{"formula": "monoclinic BiBO3", "sg": "P21/c", "case": "temperature: 300", "xc": "ML-DFT (r2SCAN)", "isotropic average of the lattice thermal conductivity tensor at 300 K without isotopic disorder (phonon Boltzmann equation, r2SCAN meta-GGA) [W/m-K]": 1.89}
{"formula": "trigonal CsRbTeSe", "sg": "P3m1", "xc": "ML-DFT (r2SCAN)", "isotropic average of the lattice thermal conductivity tensor at 300 K without isotopic disorder (phonon Boltzmann equation, r2SCAN meta-GGA) [W/m-K]": 0.54}
{"formula": "KP3", "sg": "P1", "case": "temperature: 300", "xc": "ML-DFT (r2SCAN)", "isotropic average of the lattice thermal conductivity tensor at 300 K without isotopic disorder (phonon Boltzmann equation, r2SCAN meta-GGA) [W/m-K]": 0.49}
{"formula": "KErS2", "sg": "R-3m", "case": "at 300 K", "xc": "ML-DFT (r2SCAN)", "k_L (no isotope scattering) [W/m-K]": 5.2}
{"formula": "Cs3SbI", "sg": "C2/m", "case": "at 300 K", "xc": "ML-r2SCAN+rVV10", "k_L (no isotope scattering) [W/m-K]": 0.33}
{"formula": "orthorhombic Ba2ZnS3", "sg": "Pnma", "xc": "ML-r2SCAN+rVV10", "isotropic average of the lattice thermal conductivity tensor at 300 K without isotopic disorder (phonon Boltzmann equation, r2SCAN meta-GGA) [W/m-K]": 2.18}
{"formula": "orthorhombic Ra2Y3Si2O8F5", "sg": "Pba2", "case": "at 300 K", "xc": "ML-DFT (r2SCAN)", "k_L (no isotope scattering) [W/m-K]": 1.37}
{"formula": "orthorhombic Cs3NaSn4", "sg": "Cmcm", "case": "at 300 K", "xc": "ML-DFT (r2SCAN)", "k_L (no isotope scattering) [W/m-K]": 0.318}